We used a machine-learned model to estimate what the named method would give for every value below; these are not calculations or measurements. Some random noise has been added.

The value we adopt for the estimated r2SCAN+rVV10 work of separation after relaxation of the Ir(111)-on-spinel-type ZnGa2O4(001) interface carrying C at an areal density of 5.8 nm^-2 (remark: this method failed a lab check: a work of adhesion's change between two substrates) is 1.0 J/m^2.
The impurity-modified work of separation obtained with estimated DFT (r2SCAN) for Ag(111) bonded to Ru-terminated caesium chloride-type RuSi(111) with an amount of H equivalent to 1/2 ML in between (remark: not checked against measurements) is 2.0 J/m^2.
Estimated r2SCAN+rVV10 | a layer of Au(001) on a substrate of rhenium diboride-type ReB2(10-10) with a sheet density of 4.6e14 Cl atoms per cm² sandwiched between them (remark: this method has passed no lab check, and failed one on pairs that react) | relaxed work of separation (impurity left on the energetically preferred surface) | about 1.31 J/m^2
Density functional theory with estimated r2SCAN+rVV10 puts the work of adhesion (energy per area to part the interface into relaxed surfaces, leaving the impurity where the energy is lower) for Al(111) on Nb-terminated aluminium diboride-type NbB2(0001) with an amount of F equivalent to 2/3 ML where the two meet (remark: this method has passed no lab check, and failed one on pairs that react) at 0.77 J/m^2.
For a system consisting of the TiN(001)/ζ-Fe2N-type Mo2C(111) junction incorporating 9.5 atoms/nm² of F (remark: not checked against measurements), the estimated DFT (r2SCAN) separation energy per unit area (after relaxation, impurity kept on the side that minimizes the energy) is 1.1 J/m^2.
With the estimated r2SCAN+rVV10 functional, the work of separation after relaxation for TiN(001) deposited over Mg at a coverage of 0.59 ML on Zr-terminated aluminium diboride-type ZrB2(0001) (remark: this method has passed no lab check, and failed one on pairs that react) works out to about 1.4 J/m^2.
For the impurity-modified work of separation of Sr-terminated cubic perovskite-type SrVO3(001) coated with CuPd(110), with 9.6 atoms of S per square nanometre at the boundary (remark: not checked against measurements), estimated DFT (r2SCAN) yields about 0.7 J/m^2.
[estimated r2SCAN+rVV10] The interfacial work of separation for tugarinovite-type MoO2(-101) coated with Re(0001), with an amount of F equivalent to 0.15 ML at the boundary (remark: this method has passed no lab check, and failed one on pairs that react) is 2.26 J/m^2.
With estimated DFT (r2SCAN), the interfacial work of separation for CuAu(101) on molybdenum disilicide-type WSi2(101) with C at a coverage of 1/3 ML between them (remark: not checked against measurements) is 1.9 J/m^2.
The entry for the In(101)/HfO2(100) (polar orthorhombic hafnia type) junction incorporating O at 1/2 monolayer coverage (remark: not checked against measurements) records the estimated DFT (r2SCAN) relaxed film-substrate work of separation as 1.5 J/m^2.
Turning to Pt3Sn(111) on O-terminated delafossite-type PdCoO2(0001) with C impurities at 9.0e14 cm⁻² trapped beneath the film (remark: not checked against measurements), the estimated DFT (r2SCAN) relaxed work of separation amounts to 1.69 J/m^2.
